Estimated by a model fitted to DFT

α-tin(II) oxide (space group P4/nmm), tin-site zinc paired with interstitial lithium by ML-predicted HSE06 → binding energy (positive if they attract) (Zn_Sn(-2) + Li_i(+1) → Zn_Sn–Li_i(-1)) 0.77 eV
zinc-blende aluminium arsenide, aluminum-site germanium paired with arsenic-site nitrogen by ML-HSE06 → binding energy (positive if they attract) (Ge_Al(+1) + N_As(0) → Ge_Al–N_As(+1)) -0.15 eV
HfO2 (space group Pca21), Nb on Hf's site next to Sr on Hf's site by ML-estimated HSE06 (remark: shallow levels aren't counted) → transition level below conduction band (-3/-4) 0.27 eV
c-boron nitride, boron-site calcium paired with nitrogen-site gallium by ML-HSE06 (remark: shallow levels aren't counted) → transition level above valence band (+1/0) 2.51 eV
zinc-blende cadmium(II) telluride (space group F-43m), cadmium-site titanium paired with interstitial copper by ML-predicted HSE06 → binding energy (positive if they attract) (Fermi level at mid-gap) 0.07 eV
zinc-blende indium monophosphide, interstitial cadmium diffusion, neutral charge state by ML-r²SCAN → migration barrier 0.86 eV
α-aluminum(III) oxide, aluminum-site calcium paired with aluminum-site lithium by ML-predicted HSE06 → binding energy (positive if they attract) (Ca_Al(-1) + Li_Al(-1) → Ca_Al–Li_Al(-2)) 0.25 eV
monoclinic zirconium(IV) oxide (space group P2₁/c), oxygen antisite on the zirconium site paired with zirconium-site titanium by surrogate HSE06 → binding energy (positive if they attract) (O_Zr(-2) + Ti_Zr(-1) → O_Zr–Ti_Zr(-3)) 0.36 eV
beta-Si3N4 (space group P63/m), C on N's site next to Mg on Si's site by ML-estimated HSE06 (remark: shallow levels aren't counted) → transition level above valence band (+2/+1) 0.76 eV
diamond-cubic germanium, vacancy-assisted diffusion of substitutional gold on germanium sites, 1+ charge state by ML-estimated HSE06 → migration barrier 0.98 eV
wurtzite gallium mononitride, gallium-site magnesium paired with gallium-site zirconium by estimated HSE06 → binding energy (positive if they attract) (Mg_Ga(-1) + Zr_Ga(+1) → Mg_Ga–Zr_Ga(0)) 0.54 eV
hafnium zirconate (space group Pc), zirconium-site lanthanum paired with a zirconium antisite on the hafnium site, ordered arrangement of the alloy atoms by surrogate HSE06 (remark: shallow levels aren't counted) → transition level below conduction band (+2/+1) 5.11 eV
cubic boron monoarsenide (space group F-43m), boron-site iron paired with arsenic-site gallium by ML-estimated HSE06 (remark: shallow levels aren't counted) → transition level below conduction band (+1/0) 1.58 eV
rock-salt tantalum(IV) carbide, interstitial fluorine diffusion by ML-predicted r²SCAN → migration barrier 1.27 eV
2H-moly disulfide (space group P6₃/mmc), molybdenum-site silver paired with interstitial hydrogen by estimated HSE06 → binding energy (positive if they attract) (Ag_Mo(-2) + H_i(0) → Ag_Mo–H_i(-2)) 1.39 eV
C (space group Fd-3m), Te on C's site next to interstitial Mn by ML-HSE06 → binding energy (positive if they attract) (Te_C(0) + Mn_i(-1) → Te_C–Mn_i(-1)) 2.13 eV
calcium difluoride (space group Fm-3m), fluorine-site arsenic paired with calcium-site beryllium by surrogate HSE06 → binding energy (positive if they attract) (As_F(-1) + Be_Ca(0) → As_F–Be_Ca(-1)) 1.89 eV
diamond cubic Si (space group Fd-3m), Sb on Si's site next to Se on Si's site by ML-estimated HSE06 → binding energy (positive if they attract) (Sb_Si(+1) + Se_Si(+1) → Sb_Si–Se_Si(+2)) -0.23 eV
wurtzite ZnO (space group P63mc), Cu on Zn's site next to interstitial F by estimated HSE06 (remark: shallow levels aren't counted) → transition level above valence band (+1/0) 0.19 eV
wurtzite aluminium nitride, nitrogen-site sulfur paired with interstitial carbon by ML-HSE06 (remark: shallow levels aren't counted) → transition level above valence band (0/-1) 3.19 eV
alpha-quartz silicon(IV) oxide (space group P3₂21), silicon-site scandium paired with interstitial fluorine by ML-HSE06 (remark: shallow levels aren't counted) → transition level above valence band (0/-1) 2.11 eV
ordered zinc-blende SiGe, interstitial carbon diffusion, 1- charge state by ML-predicted r²SCAN → migration barrier 0.72 eV
rhombohedral lanthanum aluminium oxide (space group R-3c), aluminum-site cadmium paired with aluminum-site zinc by ML-estimated HSE06 → binding energy (positive if they attract) (Fermi level at the valence band's top) 0.07 eV
4H-carborundum, carbon-site niobium paired with carbon-site oxygen by ML-estimated HSE06 (remark: shallow levels aren't counted) → transition level above valence band (+1/0) 2.54 eV